# Properties predicted by machine learning for materials that may not exist (not first-principles results)

Ga<sub>2</sub>ZnTi<sub>2</sub>La in P-3m1, trigonal by ML-r2SCAN => absorption cross section per unit volume of a small sphere in water from 400 to 700 nm 15.2 μm²/μm³
ordered Hg<sub>0.0625</sub>Zn<sub>0.9375</sub> in P-6m2, hexagonal by ML-r2SCAN => absorption cross section per unit volume of a small sphere in water from 400 to 700 nm 4.84 μm²/μm³
Al<sub>5</sub>Pd<sub>2</sub> in C2/c, monoclinic by ML-r2SCAN => absorption cross section per unit volume of a small sphere in water from 400 to 700 nm 10.2 μm²/μm³
WNb<sub>3</sub>Te<sub>6</sub>Se<sub>2</sub> in Imm2, orthorhombic by ML-r²SCAN+rVV10 => absorption cross section per unit volume of a small sphere in water from 400 to 700 nm 7.61 μm²/μm³
InAgLa in P6<sub>3</sub>/mmc, hexagonal by ML-r2SCAN => absorption cross section per unit volume of a small sphere in water from 400 to 700 nm 22.9 μm²/μm³
In<sub>4</sub>Zn<sub>6</sub>Al<sub>4</sub>TaHf in Cmm2, orthorhombic by ML-r2SCAN => absorption cross section per unit volume of a small sphere in water from 400 to 700 nm 8.60 μm²/μm³
Al<sub>3</sub>Ni<sub>2</sub>Sr<sub>2</sub> in C2/m, monoclinic by ML-r2SCAN => absorption cross section per unit volume of a small sphere in water from 400 to 700 nm 20.6 μm²/μm³
Sr<sub>2</sub>Sc<sub>2</sub>Ag<sub>2</sub>H<sub>2</sub>Pd<sub>3</sub>Pt<sub>4</sub> in R3m, rhombohedral by ML-r2SCAN => absorption cross section per unit volume of a small sphere in water from 400 to 700 nm 18.1 μm²/μm³
Sr<sub>4</sub>ScSi<sub>5</sub>Sn<sub>5</sub>Rh in Pmmm, orthorhombic by ML-r2SCAN => absorption cross section per unit volume of a small sphere in water from 400 to 700 nm 15.2 μm²/μm³
Ta<sub>4</sub>Mn<sub>4</sub>Al<sub>6</sub>GeMo in P4/nmm, tetragonal by ML-r²SCAN+rVV10 => absorption cross section per unit volume of a small sphere in water from 400 to 700 nm 11.4 μm²/μm³
Zn<sub>9</sub>Cu<sub>2</sub>Sc<sub>3</sub> in Immm, orthorhombic by ML-r2SCAN => absorption cross section per unit volume of a small sphere in water from 400 to 700 nm 21.9 μm²/μm³
InAu2GeSe4 in I222 by ML-r²SCAN+rVV10 => absorption cross section per unit volume of a small sphere in water from 400 to 700 nm 7.55 μm²/μm³